All values below are estimates from a machine-learned model of what the named method would give, not calculations or measurements. Some random noise has been added.

The entry for Al occupying one Si site at the interface of Si(001) with an overlayer of TiPt3 (relaxed from COD 1539263) (remark: an idealized interface) records the ML-r2SCAN dopant segregation energy (best interface site relative to the semiconductor interior, negative if the interface is preferred) as about -1.2 eV.
Density functional theory with ML-r2SCAN+rVV10 puts the relaxed interfacial work of separation for Cr(110) deposited over 9.4 N atoms per square nanometre on A-type sesquioxide-type La2O3(0001) (remark: this method failed a lab check: a work of adhesion's change between two substrates) at about 1.3 J/m².
For Ni(001) bonded to Ga2O3(010) (β-gallia structure) with 10.2 atoms/nm² of N in between (remark: not checked against measurements), the ML-r2SCAN relaxed work of separation is 0.3 J/m2.
Next is Re(0001) on Hf-ended orthorhombic perovskite-type SrHfO3(010) with O at 11.0 atoms per nm² where the two meet (remark: this method failed a lab check: a work of adhesion's change between two substrates), where ML-r2SCAN+rVV10 puts the work of separation (relaxed, with the impurity staying on whichever surface gives the lower energy) at about 1.2 J/m².
ML-r2SCAN relaxed adhesion energy (work per area to split the interface, minimized over which surface keeps the impurity) for Au(111) bonded to O-ended delafossite-type PtCoO2(0001) with an amount of B equivalent to 0.57 ML in between (remark: not checked against measurements): 1.2 J/m2.
Note that the ML-r2SCAN best-site segregation energy for N at an interstitial site at the plane of contact between Sc and Ge(111) (remark: an idealized interface) is -4.5 eV.
In ML-HSE06, the neutral-pair binding energy associated with O occupying one Ge site in the first coordination shell of Li on the Si sublattice in SiGe (F-43m) is 3.1 eV.
According to ML-r2SCAN, the dopant segregation energy (best interface site relative to the semiconductor interior, negative if the interface is preferred) for P occupying one Si site at the boundary between Si(111) and a film of Rh (remark: an idealized interface) equals -0.7 eV.
With the ML-HSE06 functional, the pair binding energy for Sb substituting for Ge and an interstitial N atom side by side in SiGe, ordered as zinc blende (the real alloy is random) (remark: all defects neutral) works out to 0.64 eV.
System: a pair of adjacent defects in zinc-blende InP comprising substitutional Se on the P site and Bi occupying one In site; functional: ML-HSE06; neutral complex binding energy: 0.9 eV.
This section concerns Ti at an interstitial site at the interface of Ge(110) with an overlayer of ZrZn (remark: an idealized interface), whose dopant segregation energy (best interface site relative to the semiconductor interior, negative if the interface is preferred) in ML-r2SCAN is about -3.4 eV.
Property: pair binding energy; system: W occupying one B site with Cu on the B sublattice as its nearest neighbour in bulk hexagonal BN (remark: all defects neutral); ML-HSE06 value: 1.3 eV.
The ML-r2SCAN bulk-to-interface transfer energy (dopant energy at the best interface site minus that in the semiconductor) for substitutional Se where Y meets Ge(111) (remark: an idealized interface) is about -3.87 eV.
In this work, the neutral-pair binding energy (positive when the pair is more stable than its separate neutral parts) for substitutional F on the P site with an empty Ga lattice site as its nearest neighbour in zinc-blende GaP at the ML-HSE06 level is about 3.4 eV.
